Every entry in this file is a machine-learned estimate of what the listed functional would return, not a calculated or measured result. Some random noise has been added.

The short answer is that the ML-r2SCAN bulk-to-interface segregation energy for an interface between Cu and SiGe(110) containing Bi substituting for Si (remark: an idealized interface) is -1.1 eV.
In this work, the complex binding energy (energy cost of separating the pair) for neutral pair from neutral constituents for a niobium interstitial defect neighboring a cobalt interstitial defect in AlN at the ML-HSE06 level is about 2.4 eV.
In the ML-HSE06 description of a Sb-on-O substitution paired with the S interstitial (Sb_O–Sᵢ) in tetragonal germania, the E_bind (positive if bound) for neutral defects is 1.8 eV.
The binding energy E_b (> 0 is attractive) for neutral pair from neutral constituents that ML-HSE06 assigns to N on O's site next to P on O's site in wurtzite ZnO (P63mc) is 0.7 eV.
The interfacial segregation energy for interstitial Ti at the interface of Si(110) with an overlayer of Ag (remark: an idealized interface), according to ML-r2SCAN, is -1.7 eV.
As for substitutional S sitting between the Pt (fcc) film and the Si(110) surface (remark: an idealized interface), the segregation energy (final minus initial energy as the dopant leaves the semiconductor interior for the best interface site) with ML-r2SCAN comes out at about -2.7 eV.
Entry for Au(111) on RuO2(100) (rutile type) with 1/4 ML of Cr trapped beneath the film (remark: not checked against measurements): ML-r2SCAN interfacial work of separation = 0.6 J m-2.
Our ML-HSE06 estimate of the binding energy (positive if they attract) (between neutral defects) for the Na–Pt complex (Na$_\text{i}$–Pt$_\text{Mo}$) in molybdenite (MoS$_2$) (P6$_3$/mmc) is 1.14 eV.
Based on ML-r2SCAN, the segregation energy (energy change on moving the dopant from inside the semiconductor to its most stable interface site) for an extra S atom between lattice sites located at the Ge(111)/Y5Ge3 boundary (remark: an idealized interface) is estimated at -5.6 eV.
When Nb on La's site next to Ru on La's site in hexagonal La2O3 (P-3m1) is treated with ML-HSE06, the binding energy of the complex (neutral defects, isolated defects minus complex) is 1.0 eV.
When an interface between Mg and SiGe(110) containing one Mg atom in place of a host Si atom (remark: an idealized interface) is treated with ML-r2SCAN, the dopant segregation energy (best interface site relative to the semiconductor interior, negative if the interface is preferred) is -1.7 eV.
Note that the ML-HSE06 Eb (energy cost of separating the pair) for neutral defects for Cd on Si's site next to interstitial F in zinc-blende SiGe (F-43m, an ordered alloy) is about 0.81 eV.
Within the ML-HSE06 approximation, the binding energy of the complex for neutral defects (positive means attraction) for Fe on Ge's site next to Nb on Si's site in zinc-blende SiGe (F-43m, an ordered alloy) takes the value 2.5 eV.
